Estimated by a model fitted to DFT

| Crystal | Method | Remark | Result |
|---|---|---|---|
| cubic NbC(100) with an orthorhombic ScGe2(021) overlayer | ML-estimated r²SCAN+rVV10 | - | work of interfacial separation 1.6 J/m² |
| R-3m B13C2(01-15) on P63/mmc Os(0001) | ML-estimated r²SCAN+rVV10 | - | work of interfacial separation 4.4 J/m² |
| trigonal Sb2Te(0001) with a cubic Al(100) overlayer | ML-estimated r²SCAN+rVV10 | - | work of interfacial separation 0.7 J/m² |
| rhombohedral CaCO3(0001) with a SiO2(101) (I-42d) overlayer | ML-estimated r²SCAN+rVV10 | - | work of interfacial separation 2.2 J/m² |
| Pm-3m PdCu3(111) on Fm-3m Cu(100) | ML-estimated r²SCAN+rVV10 | - | work of interfacial separation 3.4 J/m² |
| P63/mmc Cr2AlC(0001) on Fm-3m Co2MnSi(110) | ML-estimated r²SCAN+rVV10 | - | work of interfacial separation 5.2 J/m² |
| P6222 NbSi2(10-10) on P-3m1 ZrSe2(0001) | ML-estimated r²SCAN+rVV10 | this method failed a lab check: work of separation | work of interfacial separation 1.2 J/m² |
| hexagonal Lu(10-11) with a hexagonal Ru(10-11) overlayer | ML-estimated r²SCAN+rVV10 | - | work of interfacial separation 4.5 J/m² |
| trigonal CaMg2Sb2(10-11) with a hexagonal WS2(0001) overlayer | ML-estimated r²SCAN+rVV10 | - | work of interfacial separation 0.4 J/m² |
| Zr(0001) on GeO2(100) (rutile structure) | ML-estimated r²SCAN+rVV10 | this method failed a lab check: a work of adhesion's change between two substrates | work of separation (WoS) 5.6 J/m² |
| cubic ZnAl2S4(110) with a tetragonal Bi2MgO6(110) overlayer | ML-estimated r²SCAN+rVV10 | - | work of interfacial separation 1.6 J/m² |
| cubic FeSi(100) with a cubic V(110) overlayer | ML-estimated r²SCAN+rVV10 | this method failed a lab check: work of separation | work of interfacial separation 5.4 J/m² |
| cubic RbF(100) with a tetragonal MgSb2O6(100) overlayer | ML-estimated r²SCAN+rVV10 | - | work of interfacial separation 0.3 J/m² |
| orthorhombic ScAlO3(001) with a cubic YPt3(100) overlayer | ML-estimated r²SCAN+rVV10 | this method failed a lab check: work of separation | work of interfacial separation 1.6 J/m² |
| orthorhombic Nb3B4(101) with a cubic HoHg(110) overlayer | ML-estimated r²SCAN+rVV10 | - | work of interfacial separation 3.2 J/m² |
| cubic BeS(111)B with a hexagonal Cd(0001) overlayer | ML-estimated r²SCAN+rVV10 | this method failed a lab check: work of separation | work of interfacial separation 0.6 J/m² |
| rhombohedral Ni3C(10-14) with a hexagonal Pt2Ge(10-11) overlayer | ML-estimated r²SCAN+rVV10 | - | work of interfacial separation 4 J/m² |
| hexagonal WS2(0001) with a tetragonal SmSF(001) overlayer | ML-estimated r²SCAN+rVV10 | - | work of interfacial separation 0.3 J/m² |
| Pnma CoB(110) on Pm-3m SrTiO3(100) | ML-estimated r²SCAN+rVV10 | this method failed a lab check: work of separation | work of interfacial separation 1.9 J/m² |
| orthorhombic Cu3Sn(021) with a hexagonal WC(10-11) overlayer | ML-estimated r²SCAN+rVV10 | - | work of interfacial separation 3 J/m² |
| cubic Cu3NbSe4(110) with a cubic KTaO3(110) overlayer | ML-estimated r²SCAN+rVV10 | - | work of interfacial separation 0.9 J/m² |
| Y(0001) on AlF3(01−12) (rhombohedral trifluoride structure) | ML-estimated r²SCAN+rVV10 | this method failed a lab check: a work of adhesion's change between two substrates | work of separation (WoS) 1.2 J/m² |
| Pt(001)/MoB(112) interface | ML-estimated r²SCAN+rVV10 | this method has passed no lab check, and failed one on pairs that react | work of separation (WoS) 4.6 J/m² |
| orthorhombic SrSnO3(101) with a cubic SrO(100) overlayer | ML-estimated r²SCAN+rVV10 | - | work of interfacial separation 1.2 J/m² |